| formula | theory | remark | Vth change [V] |
|---|---|---|---|
| a-SiO2/a-HfO2 (oxide layer: 75% Ga + 25% B) | ML-r2SCAN meta-GGA | a learned potential made the glass; this method failed a lab check; the HfO2 is largely crystalline | 0.10 |
| a-SiO2/a-HfO2 (oxide layer: 50% Ba + 50% Lu) | ML-r2SCAN meta-GGA | a learned potential made the glass; this method failed a lab check; the HfO2 is largely crystalline | -0.87 |
| a-SiO2/a-HfO2 (oxide layer: 50% Ge + 50% Zr) | ML-r2SCAN meta-GGA | a learned potential made the glass; this method failed a lab check; the HfO2 is largely crystalline | -0.08 |
| amorphous SiO2/HfO2 with an oxide layer of 50% Be and 50% Y | ML-r2SCAN meta-GGA | a learned potential made the glass; this method failed a lab check; the HfO2 is largely crystalline | -0.19 |